Cd<sub>2</sub>HgMg<sub>3</sub>Se<sub>6</sub> (room temperature) — ML-estimated Young's modulus: 42.9 GPa
Nominal ML-estimated Young's modulus of CFeMn<sub>2</sub>: 190 GPa